Estimates from a network trained on simulations

## Tl2As4S (R-3m)
ML-r2SCAN+rVV10 results
bulk modulus: 30.9 GPa

## FeCe3O6 (Ia-3)
ML-r2SCAN+U results
bulk modulus: 134 GPa